Machine-learning estimates, not calculations

compound	space group	system	method	remark	result
hexagonal La2O3	P-3m1	Sb on La's site next to Sr on La's site	ML-HSE06	shallow levels aren't counted	(+1/-1) charge transition level above the VBM 3.05 eV
ordered Hf<sub>0.5</sub>Zr<sub>0.5</sub>O<sub>2</sub>	Pc, no. 7	Y<sub>Hf</sub>–V<sub>Hf</sub> center, an ordered alloy	ML-HSE06	shallow levels aren't counted	(-3/-5) charge transition level above the VBM 2.16 eV
elemental silicon	-	Te<sub>Si</sub>–Cu<sub>i</sub> center	ML-predicted HSE06	shallow levels aren't counted	(+1/0) charge transition level above the VBM 1.01 eV
polar orthorhombic hafnium dioxide	Pca2<sub>1</sub>, no. 29	Y<sub>Hf</sub>–O<sub>i</sub> center	estimated HSE06	shallow levels aren't counted	(+2/+1) charge transition level above the VBM 0.52 eV
θ-aluminium oxide	-	Mo<sub>Al</sub>–Re<sub>Al</sub> center	ML-HSE06	shallow levels aren't counted	(+5/+4) charge transition level above the VBM 0.2 eV
α-quartz SiO2	P3221	As on O's site next to C on Si's site	ML-predicted HSE06	shallow levels aren't counted	(+2/+1) charge transition level above the VBM 1.43 eV